Estimates, from a fitted model

For each compound: ML-estimated band gap E_g [electron volts]; ML-estimated incompressibility [GPa]; ML-estimated T_m [K]; ML-estimated heat of formation [eV/atom]; ML-estimated Debye temperature [kelvins]
SiBiTe2.25Se0.75 | 0.35 33.2 915 -0.25 170
Ga0.31CuIn0.69Te2 | 1.08 45.0 1044 -0.34 200
K5P3Pb4O18 | 2.86 70 1191 -1.92 320
LiNaHgGeS4 | 2.64 38.9 989 -0.82 230
Sr0.15Ba1.85GdInS5 | 2.91 52 1596 -1.97 250
Ge0.98Sn0.02S2 | 3.44 20.8 1088 -0.43 240
EuHg0.96Cr0.04SnS4 | 2.08 40.4 1137 -1.02 200
Cd4Al5RbTe12 | 2.16 24.8 1112 -0.63 160